# Surrogate-model predictions for materials that may not exist

[ML-HSE06] Sr5Sb3H in No. 193: estimated electronic band gap = 1.0 eV
[ML-r²SCAN] KH2PO3 in No. 14, (010) face: ionization energy = 6.8 eV
[ML-r²SCAN] crystalline Nb3Ru on top of ZrO2 (remark: a learned potential made the glass): unrelaxed work of adhesion = 3.3 J/m^2
[ML-HSE06] CrSi2 in No. 180, H in an interstitial position (remark: further charges may be stable): (+/0) CTL above the VBM = 0.9 eV
[ML-r²SCAN] Ir2LiO6 in No. 71: bulk modulus B = 165 GPa
[ML-r²SCAN] Cs2Se3 in No. 36: average LTC at 300 K excluding isotope scattering, from r2SCAN Boltzmann transport calculations = 0.5 W/(m·K)
[ML-r²SCAN] amorphous Fe72Ta19Sr9 oxide (remark: a learned potential made the glass): static dielectric constant = 16
[ML-r2SCAN+rVV10] amorphous Ta40Te36S24 (remark: a learned potential made the glass): energy of formation from the elements = -0.5 eV atom⁻¹
[ML-r²SCAN] Eu3ReO6 in P21/c: ħω_p = 0.5 eV
[ML-r²SCAN] Zn7CaSi8As4P12 in No. 15: average electron effective mass = 0.5 m_e
[ML-r2SCAN+rVV10 with HSE06 band edges] I-4 ZnGa2Te4(001) on R-3c Al2O3(0001): ΔE_v (ZnGa2Te4 relative to Al2O3) = 2.8 eV
[ML-r2SCAN+rVV10] NaCr12Te12Au3 in No. 11: average LTC at 300 K excluding isotope scattering, from r2SCAN Boltzmann transport calculations = 0.7 W/(m·K)
[ML-r2SCAN+rVV10] amorphous 36.8Sc2O3·23.2Ta2O5·40HfO2 (remark: a learned potential made the glass): energy of formation from the elements = -3.5 eV atom⁻¹
[ML-r²SCAN] Mg2Cr5In4 in Pbam: shear modulus G = 44 GPa
[ML-r²SCAN] Au5Sn on a Ga2AsP (001) substrate: interfacial energy = 0.4 J/m^2
[ML-r²SCAN] NbLiCO6 in No. 12: ΔE_f = -2.0 eV atom⁻¹
[ML-HSE06] PbAsO4F in No. 12, (001) face, from the bulk band edges: ionization energy = 10.3 eV
[ML-HSE06] CuTaN2 in R-3m, (10-14) surface, from the bulk band edges: ionization energy = 5.3 eV
[ML-r2SCAN+rVV10] CoPr6Br10 in No. 2: average electron effective mass = 13 m_e
[ML-LDA] Hg2InEr in No. 225, (211) face: surface energy γ = 1.0 J/m^2
[ML-HSE06] NiTeS4 in No. 12: estimated electronic band gap = 0.1 eV
[ML-r²SCAN] Hf5GeSb3 in No. 193: bulk modulus B = 129 GPa
[ML-r2SCAN+rVV10] NpCdRbS3 in No. 63: estimated electronic band gap = 1.1 eV
[ML-r2SCAN+rVV10] MoCe2O7 in No. 4: estimated electronic band gap = 1.9 eV